Calculated results with some random noise added

When the Zr$_\text{Al}$–Si$_\text{Al}$ complex in α-Al$_{2}$O$_{3}$ (R$\bar{3}$c) is calculated with approximate HSE06 hybrid DFT (remark: some electrons of Si_Al–Zr_Al(-3) may be the host's own; some electrons of Si_Al–Zr_Al(-4) may be the host's own), the (-3/-4) transition level above the valence band is 7.69 eV.

When the H$_\text{i}$–F$_\text{O}$ complex in zircon (ZrSiO$_{4}$) is calculated with approximate HSE06 hybrid DFT, the (-1/-2) double acceptor level above the valence band is 5.94 eV.